# Learned estimates of DFT results for real and hypothetical materials (not first-principles results)

ML-r2SCAN with HSE06 band edges run on AlGaN2 (0001) with a Ni2Si overlayer (remark: this method failed a lab check) finished: electron barrier = 1.95 eV
ML-r2SCAN with HSE06 band edges run on Ge (001) with a Co overlayer (remark: this method failed a lab check) finished: electron barrier = 0.59 eV